Surrogate-model predictions

{"compound": "monoclinic HfO2", "space_group": "P21/c", "system": "Lu on Hf's site next to Se on O's site", "method": "ML-estimated HSE", "binding energy (Lu_Hf (q = -1) + Se_O (q = +8) -> (Lu_Hf-Se_O) (q = +7), energy released on pairing) [eV]": 1.89}
{"compound": "wurtzite AlN", "space_group": "P63mc", "system": "Zn on Al's site next to interstitial Cr", "method": "estimated HSE", "binding energy (neutral defects, energy released on pairing) [eV]": 4.04}
{"compound": "ZnO", "system": "K at the Zn position paired with C at the O position", "method": "surrogate HSE", "binding energy (C_O (q = +2) + K_Zn (q = -1) -> (C_O-K_Zn) (q = +1), energy released on pairing) [eV]": 2.16}
{"compound": "4H-SiC", "space_group": "P63mc, no. 186", "system": "vacancy-Cr pair (V_C–Cr_i)", "method": "ML-estimated HSE", "binding energy (V_C (q = 0) + Cr_i (q = 0) -> (V_C-Cr_i) (q = 0), energy released on pairing) [eV]": 3.79}
{"compound": "zinc-blende Si0.5Ge0.5", "system": "S-Na pair (S_Si–Na_i), ordered alloy", "method": "ML-predicted HSE", "binding energy (S_Si (q = 0) + Na_i (q = +1) + e⁻ -> (S_Si-Na_i) (q = 0), energy released on pairing) [eV]": 0.6}
{"compound": "wurtzite BeO", "space_group": "P63mc", "system": "As on Be's site next to interstitial H", "method": "surrogate HSE", "binding energy (As_Be (q = +1) + H_i (q = +1) -> (As_Be-H_i) (q = +2), energy released on pairing) [eV]": -0.5}
{"compound": "β-Ga2O3", "system": "Y-O pair (Y_Ga–O_i)", "method": "ML-predicted HSE", "binding energy (Y_Ga (q = 0) + O_i (q = 0) -> (Y_Ga-O_i) (q = 0), energy released on pairing) [eV]": 0.42}
{"compound": "cubic Sc2O3", "space_group": "Ia-3, no. 206", "system": "B-Ni pair (B_Sc–Ni_i)", "method": "surrogate HSE", "binding energy (B_Sc (q = -2) + Ni_i (q = 0) -> (B_Sc-Ni_i) (q = -2), energy released on pairing) [eV]": 1.91}
{"compound": "beta-Si3N4", "space_group": "P63/m, no. 176", "system": "Sb-Mn pair (Sb_Si–Mn_i)", "method": "ML-estimated HSE", "binding energy (Sb_Si (q = -1) + Mn_i (q = +1) -> (Sb_Si-Mn_i) (q = 0), energy released on pairing) [eV]": 1.95}
{"compound": "ceria (CeO2)", "space_group": "Fm-3m, no. 225", "system": "vacancy-N pair (V_O–N_i)", "method": "ML-predicted HSE", "binding energy (V_O (q = +2) + N_i (q = +1) -> (V_O-N_i) (q = +3), energy released on pairing) [eV]": 0.59}
{"compound": "CaF2 (calcium fluoride)", "space_group": "Fm-3m, no. 225", "system": "Al-Ga pair (Al_Ca–Ga_Ca)", "method": "ML-HSE", "binding energy (Al_Ca (q = +1) + Ga_Ca (q = +1) -> (Al_Ca-Ga_Ca) (q = +2), energy released on pairing) [eV]": 0.04}
{"compound": "zircon-type HfSiO4", "system": "C-In pair (C_O–In_Si)", "method": "surrogate HSE", "binding energy (C_O (q = +4) + In_Si (q = -1) -> (C_O-In_Si) (q = +3), energy released on pairing) [eV]": 3.47}
{"compound": "α-quartz SiO2", "space_group": "P3221", "system": "vacancy of Si next to interstitial Na", "method": "ML-HSE", "binding energy (V_Si (q = -3) + Na_i (q = +1) -> (V_Si-Na_i) (q = -2), energy released on pairing) [eV]": 4.91}
{"compound": "monoclinic ZrO2", "space_group": "P21/c, no. 14", "system": "C-Cl pair (C_Zr–Cl_i)", "method": "ML-HSE", "binding energy (Fermi level at the host's own trapped hole's level, energy released on pairing) [eV]": 1.12}
{"compound": "theta-Al2O3", "space_group": "C2/m", "system": "Ga on Al's site next to interstitial Cu", "method": "ML-HSE", "binding energy (Ga_Al (q = 0) + Cu_i (q = +3) -> (Ga_Al-Cu_i) (q = +3), energy released on pairing) [eV]": -0.05}
{"compound": "ZB GaAs", "system": "Ba-Se pair (Ba_Ga–Se_As)", "method": "ML-predicted HSE", "binding energy (Ba_Ga (q = -1) + Se_As (q = +1) -> (Ba_Ga-Se_As) (q = 0), energy released on pairing) [eV]": 0.71}
{"compound": "cubic BAs", "system": "As-Cl pair (As_B–Cl_i)", "method": "ML-predicted HSE", "binding energy (As_B (q = +1) + Cl_i (q = +1) -> (As_B-Cl_i) (q = +2), energy released on pairing) [eV]": 0.33}
{"compound": "hexagonal La2O3", "space_group": "P-3m1, no. 164", "system": "Be-Fe pair (Be_La–Fe_La)", "method": "ML-predicted HSE", "binding energy (Be_La (q = -1) + Fe_La (q = 0) -> (Be_La-Fe_La) (q = -1), energy released on pairing) [eV]": 0.29}
{"compound": "diamond cubic Si", "space_group": "Fd-3m", "system": "interstitial C next to interstitial K", "method": "ML-estimated HSE", "binding energy (C_i (q = 0) + K_i (q = +1) -> (C_i-K_i) (q = +1), energy released on pairing) [eV]": 0.73}
{"compound": "tetragonal SrTiO3", "space_group": "I4/mcm, no. 140", "system": "Ga-Re pair (Ga_Sr–Re_Ti)", "method": "ML-HSE", "binding energy (neutral defects, energy released on pairing) [eV]": 0.21}
{"compound": "2H-MoS2", "system": "Al-vacancy pair (Al_Mo–V_S)", "method": "surrogate HSE", "binding energy (Al_Mo (q = -1) + V_S (q = 0) -> (Al_Mo-V_S) (q = -1), energy released on pairing) [eV]": 0.51}
{"compound": "HfZrO4", "space_group": "Pc", "system": "N on O's site next to interstitial C, an ordered alloy", "method": "ML-predicted HSE", "binding energy (N_O (q = -1) + C_i (q = -2) -> (N_O-C_i) (q = -3), energy released on pairing) [eV]": -0.07}
{"compound": "zinc-blende GaP", "space_group": "F-43m, no. 216", "system": "Ti-Be pair (Ti_Ga–Be_i)", "method": "ML-HSE", "binding energy (Ti_Ga (q = 0) + Be_i (q = +2) -> (Ti_Ga-Be_i) (q = +2), energy released on pairing) [eV]": 0.38}
{"compound": "α-Ge", "system": "P-Li pair (P_Ge–Li_i)", "method": "surrogate HSE", "binding energy (P_Ge (q = +1) + Li_i (q = +1) -> (P_Ge-Li_i) (q = +2), energy released on pairing) [eV]": -0.38}